Surrogate-model predictions for possibly hypothetical materials (not first-principles results).

| crystal | symmetry | case | method | remark | result |
|---|---|---|---|---|---|
| Ba3Fe2WO9 | P63mc | - | ML-r²SCAN+U and HSE06 | - | high-frequency dielectric constant 4.66 |
| BaLaPt | P-3m1 | - | ML-r²SCAN+rVV10 | - | B<sub>0</sub> 18.7 GPa |
| amorphous Te19Ge16Si4S61 | - | - | ML-r²SCAN+D3 | a learned potential made the glass | predicted bandgap energy with band tails omitted 1.79 eV |
| Au(As) alloy at 550 K | - | - | ML-r²SCAN | - | free energy of grain boundary segregation -0.39 eV |
| GaAs0.25Sb0.75/GaP0.3125Sb0.6875 on Si0.625Ge0.375(110) | - | - | ML-HSE06+SOC | this method failed a lab check | hole barrier from GaAs<sub>0.25</sub>Sb<sub>0.75</sub> into GaP<sub>0.3125</sub>Sb<sub>0.6875</sub> 0.18 eV |
| Sr3Ga2HfO8 | P-3m1 | - | ML-r²SCAN | - | effective mass (holes) 4.5 m₀ |
| amorphous Nd<sub>0.8</sub>Hf<sub>0.2</sub>S<sub>1.6</sub>/1L WSe<sub>2</sub> insulator-semiconductor interface | - | - | ML-r²SCAN with hybrid band edges | a learned potential made the glass; this method failed a lab check; 4f levels left out | electron barrier from WSe<sub>2</sub> into Nd<sub>0.8</sub>Hf<sub>0.2</sub>S<sub>1.6</sub> 1.29 eV |
| Ac<sub>2</sub>Sn<sub>2</sub>O<sub>7</sub> | Fd-3m | - | ML-r²SCAN | - | electron effective mass 0.31 m₀ |
| C | R-3m | dilute Co solute | ML-r²SCAN+rVV10 | - | solution energy E<sub>sol</sub> (elemental solute reference) 5.04 eV |
| amorphous ZnMgO (Zn content 60%)/4H-SiC insulator-semiconductor interface | - | - | ML-r²SCAN with hybrid band edges | a learned potential made the glass; this method failed a lab check | electron barrier from 4H-SiC into Zn<sub>0.6</sub>Mg<sub>0.4</sub>O<sub>1</sub> -1.42 eV |
| tetragonal zirconia-type ZrO<sub>2</sub>(001)–K(110) interface | - | - | ML-r²SCAN+rVV10 with HSE06 band edges | - | n-SBH 0.46 eV |
| W2Sn | Fddd | (001) surface | ML-r²SCAN+rVV10 | - | E<sub>vac</sub> − E<sub>F</sub> 4.55 eV |
| cubic double perovskite Ba<sub>2</sub>ErTaO<sub>6</sub> | - | - | ML-HSE06 | - | high-frequency dielectric constant 4.06 |
| Mg<sub>2</sub>Al<sub>2</sub>Se<sub>5</sub> in bilayer form | - | - | ML-r²SCAN+rVV10 | this method failed a lab check | separation work 0.239 J/m2 |
| CaTiF<sub>5</sub> | C2/c | - | ML-HSE06 | - | predicted VBM–CBM gap 3.51 eV |
| Ca<sub>3</sub>HfNb<sub>3</sub>N<sub>8</sub> | P6<sub>3</sub>/mcm | - | ML-PBEsol | - | B<sub>0</sub> 187 GPa |